Estimated by a model fitted to DFT

Ag3Sn(100) grown on dimolybdenum carbide (101)
functional: ML-estimated r²SCAN+rVV10
work per unit area to separate the interface into two free surfaces: 2.6 J m⁻²